Properties predicted by machine learning for known or invented materials (not first-principles results):

1. La2Zr2O5Se2 (I4/mmm): ML-r²SCAN density 5.63 g/cm³
2. Cs2PtP2 (Cmcm): ML-r²SCAN+rVV10 density 5.63 g/cm³